Surrogate-model predictions

* P63/mmc Tc(0001) on R-3 MgPSe3(0001): surrogate r2SCAN+rVV10 (remark: this method failed a lab check: work of separation) work of separation 2.22 J/m²
* Mg₂Si(110) on a Li₃Sb(100) substrate: surrogate r2SCAN+rVV10 work of separation 0.96 J/m²
* monoclinic MoO₂(100) on a LaH₂(110) substrate: surrogate r2SCAN+rVV10 work of separation 1.77 J/m²
* F-43m SiC(100) on Fm-3m NaI(110): surrogate r2SCAN+rVV10 work of separation 0.68 J/m²
* Pm-3n Nb3Sn(111) on P-3m1 Ti2O(10-10): surrogate r2SCAN+rVV10 work of separation 4.13 J/m²
* Pnma PdSi(101) on I222 Ag2BaSnS4(010): surrogate r2SCAN+rVV10 (remark: this method failed a lab check: work of separation) work of separation 0.95 J/m²
* Fe₂O₃(01-12) on an AlN(11-20) substrate: surrogate r2SCAN+rVV10 work of separation 3.46 J/m²
* Bi₂Ir₂O₇(111) on a Hf₃Te₂(001) substrate: surrogate r2SCAN+rVV10 work of separation 0.55 J/m²
* Mo-terminated Mo₃Si(110) (A15 type) with an Al(111) overlayer: surrogate r2SCAN+rVV10 (remark: this method has passed no lab check, and failed one on pairs that react) work of separation 4.25 J/m²
* Hf₃Te₂(001) on a Ti₂GaC(0001) substrate: surrogate r2SCAN+rVV10 work of separation 2.29 J/m²
* W₂C(111) (ζ-Fe2N type) with a Rh(001) overlayer: surrogate r2SCAN+rVV10 (remark: this method has passed no lab check, and failed one on pairs that react) work of separation 4.93 J/m²
* Sc(0001) on Na2O(110) (antifluorite structure): surrogate r2SCAN+rVV10 (remark: this method failed a lab check: a work of adhesion's change between two substrates) work of separation 2.11 J/m²
* Ni(100) on a RbHoO₂(0001) substrate: surrogate r2SCAN+rVV10 (remark: this method failed a lab check: work of separation) work of separation 0.46 J/m²
* YB₂(11-20) on a Cu₃TaS₄(110) substrate: surrogate r2SCAN+rVV10 (remark: this method failed a lab check: work of separation) work of separation 1.97 J/m²
* I4/mcm SrS2(112) on P21/c As2S3(010): surrogate r2SCAN+rVV10 work of separation 0.51 J/m²
* CoB(110) on an Ag₃Sn(001) substrate: surrogate r2SCAN+rVV10 work of separation 2.63 J/m²
* PrMg(100) on a SiO₂(001) (P4₁2₁2) substrate: surrogate r2SCAN+rVV10 (remark: this method failed a lab check: work of separation) work of separation 2.85 J/m²
* TaC(100) on a KInTe₂(211) substrate: surrogate r2SCAN+rVV10 (remark: this method failed a lab check: work of separation) work of separation 0.71 J/m²
* PtCoO₂(0001) on a TaON(100) substrate: surrogate r2SCAN+rVV10 (remark: this method failed a lab check: work of separation) work of separation 2.75 J/m²
* Cr(110) on a LuIr₂(100) substrate: surrogate r2SCAN+rVV10 work of separation 4.36 J/m²
* MnF₂(100) on a SrAl₄O₇(110) substrate: surrogate r2SCAN+rVV10 work of separation 1.22 J/m²
* P6/mmm ThNi2(10-10) on Ibam Ba2ZnSb2(110): surrogate r2SCAN+rVV10 (remark: this method failed a lab check: work of separation) work of separation 1.56 J/m²
* HfN(110) (rock salt type) with a Rh(001) overlayer: surrogate r2SCAN+rVV10 (remark: this method has passed no lab check, and failed one on pairs that react) work of separation 5.04 J/m²
* CoSi₂(110) on a Nb₅B₆(010) substrate: surrogate r2SCAN+rVV10 work of separation 4.28 J/m²
* Ca₄Sb₂O(001) on a LaBr₃(11-20) substrate: surrogate r2SCAN+rVV10 work of separation 0.33 J/m²
* MgB₂(10-10) on a hexagonal GaN(11-20) substrate: surrogate r2SCAN+rVV10 (remark: this method failed a lab check: work of separation) work of separation 2.51 J/m²
* TaRu(101) on a CuInTe₂(103) substrate: surrogate r2SCAN+rVV10 (remark: this method failed a lab check: work of separation) work of separation 2.22 J/m²
* TiSi₂(111) (Fddd) on a Cu₂HgSiTe₄(103) substrate: surrogate r2SCAN+rVV10 (remark: this method failed a lab check: work of separation) work of separation 1.19 J/m²
* P6/mmm YCu5(0001) on P42/mnm CoGa3(001): surrogate r2SCAN+rVV10 work of separation 2.9 J/m²
* LiGaO₂(100) (β-NaFeO2 type) with a Ti(0001) overlayer: surrogate r2SCAN+rVV10 (remark: this method failed a lab check: a work of adhesion's change between two substrates) work of separation 3.02 J/m²
* Mg(0001) on a SrMg₂As₂(0001) substrate: surrogate r2SCAN+rVV10 (remark: this method failed a lab check: work of separation) work of separation 0.65 J/m²
* R-3m RbTmS2(0001) on Pnma Ca3SiO(110): surrogate r2SCAN+rVV10 work of separation 0.4 J/m²